According to ML-r2SCAN and r2SCAN+rVV10, Cs(NH3)I (space group Cmc21) has an electronic permittivity of 2.8.

According to ML-HSE06, CdMnTeO6 (space group P312) has an electronic permittivity of 4.5.